formula & symmetry & functional & remark & result \\
\hline
Y$_{4}$RuSe$_{2}$ & Cmcm & ML-r2SCAN+rVV10 & - & estimated band gap 0.00 eV \\
Zn$_{3}$B$_{4}$P$_{2}$Pt$_{6}$ & P4mm & ML-r2SCAN & - & plasma frequency 3.74 eV \\
Ti5Nb5Si6 & Amm2 & ML-r2SCAN & - & estimated band gap 0.00 eV \\
amorphous Zr72Ba23Nb5 oxide & - & ML-r2SCAN+rVV10 & a learned potential made the glass & formation energy -3.56 eV/atom \\
CdS(0001)–Lu interface & - & ML-r2SCAN & - & interface energy -4.17 J/m² \\
crystalline Nb$_{3}$Ti on top of a-HfO$_{2}$ & - & ML-r2SCAN & a learned potential made the glass & unrelaxed work of separation 3.32 J/m² \\
amorphous Hf73Ba27 oxide & - & ML-r2SCAN & a learned potential made the glass & static dielectric constant 16.6 \\
amorphous Mo39B46Ti11W4 & - & ML-r2SCAN & a learned potential made the glass; the modulus is about 15% above a fully relaxed glass's & Young's modulus 274 GPa \\
CoAl(110) on LaAlO3(10−10) (rhombohedral perovskite structure) & - & ML-r2SCAN+rVV10 with HSE06 band edges & - & electron barrier 1.88 eV \\
amorphous As26Ge48Te26 & - & ML-r2SCAN with HSE06's shift & a learned potential made the glass; this method failed a lab check & estimated Tauc gap 0.38 eV \\
AgHg$_{2}$BSe$_{4}$ & C2 & ML-HSE06 with spin-orbit coupling & - & estimated band gap 0.84 eV \\
InMn on top of a-HfO$_{2}$ & - & ML-r2SCAN & a learned potential made the glass & unrelaxed work of separation 0.42 J/m² \\